Estimated by a model fitted to DFT

Calculations on substitutional aluminum on the silicon sublattice next to interstitial nitrogen in 4H-SiC with ML-HSE06 yield a binding energy (positive if they attract) (Al_Si(-1) + N_i(+1) → Al_Si–N_i(0)) of 1.03 eV. Calculations on an extra, interstitial hafnium atom beside barium at a hafnium site in monoclinic HfO2 (P21/c) with estimated HSE06 (remark: shallow levels aren't counted) yield a thermodynamic charge transition level (-1/-2) from the valence band of 5.24 eV. Calculations on the Al_Zr-C_Zr complex in monoclinic ZrO2 with estimated HSE06 yield a binding energy (positive if they attract) (between neutral defects) of 0.98 eV. With ML-estimated HSE06, we obtain for substitutional Hf on the Ga site with the Cd-on-Ga substitution as its nearest neighbour in zinc-blende GaP a complex binding energy with E_F at the conduction band's bottom of 0.39 eV. Calculations on the Cu-on-Al substitution as a nearest neighbour of Br on the O sublattice in α-Al2O3 with ML-estimated HSE06 yield a stabilization energy of the pair in Br_O(+1) + Cu_Al(-1) → Br_O–Cu_Al(0) of 1.48 eV. With ML-estimated HSE06, we obtain for C on Si's site next to interstitial Fe in beta-Si3N4 (remark: shallow levels aren't counted) a -2/-3 level relative to the VBM of 5.01 eV. With surrogate HSE06, we obtain for the Ca_Ga-Cl_i pair in wurtzite GaN a binding energy of the pair in charge state +1 of 0.8 eV. Calculations on Be occupying one C site next to K at a site normally held by C in C (Fd-3m) with ML-estimated HSE06 yield a binding energy for Be_C(0) + K_C(+1) → Be_C–K_C(+1) of 7.15 eV. Calculations on the nearest-neighbour pair of one Li atom in an interstitial position and the Mg-on-La substitution in hexagonal La2O3 with ML-predicted HSE06 (remark: shallow levels aren't counted) yield a transition level above valence band (-1/-2) of 5.28 eV. With ML-predicted HSE06, we obtain for Ag at a Ga site paired with substitutional C on the As sublattice in zinc-blende GaAs (F-43m) (remark: shallow levels aren't counted) a transition level for 0/-1 relative to the VBM of 0.02 eV. Calculations on the Hf_Zn-Ni_Zn complex in wurtzite ZnO with ML-predicted HSE06 yield a fixed-charge binding energy for Hf_Zn(+2) + Ni_Zn(0) → Hf_Zn–Ni_Zn(+2) of -0.04 eV. Calculations on a Zr atom occupying a Si site beside Mg at a Si site in orthorhombic Si2N2O with estimated HSE06 (remark: shallow levels aren't counted) yield a depth of the +1/0 level below the CBM of 6.31 eV. Calculations on a complex of a K atom occupying an Al site and a Cl atom at an interstitial site in wurtzite AlN with ML-estimated HSE06 yield a binding energy with the Fermi level at the conduction band's bottom of -0.18 eV. Calculations on Be at a Ga site paired with an O interstitial in β-Ga2O3 with ML-predicted HSE06 (remark: shallow levels aren't counted) yield a transition level below conduction band (+2/+1) of 3.65 eV. Calculations on interstitial Mn atoms with charge +1 in In0.5Ga0.5As, with In and Ga in alternate (001) planes (the real alloy is mostly random) with estimated HSE06 yield a hopping barrier for long-range diffusion of 0.53 eV. With ML-estimated HSE06, we obtain for an extra, interstitial Cr atom beside the Zr vacancy in HfZrO4 (Pc) (an ordered alloy) a binding energy (positive if they attract) (v_Zr(-4) + Cr_i(+1) → v_Zr–Cr_i(-3)) of 2.59 eV. Calculations on substitutional Ge on the Ca site immediately neighbouring Li at an interstitial site in fluorite CaF2 with surrogate HSE06 (remark: shallow levels aren't counted) yield a E(-1/-3) − E_VBM of 8.96 eV. With ML-estimated r2SCAN, we obtain for Au(i)(+2) in TiO2 (P42/mnm) (rutile) a kinetic barrier to long-range diffusion of 0.7 eV. Calculations on As at a site normally held by Hf adjacent to the Be interstitial in hafnon, HfSiO4 with ML-estimated HSE06 yield a reaction energy gain for As_Hf(+1) + Be_i(+2) → As_Hf–Be_i(+3) of -0.18 eV.